ML-r2SCAN+rVV10 with HSE06 band edges gives the CdGeAs2 (100) [I-42d]/MgO (100) [Fm-3m] heterojunction a hole barrier from CdGeAs2 into MgO of 2.70 eV.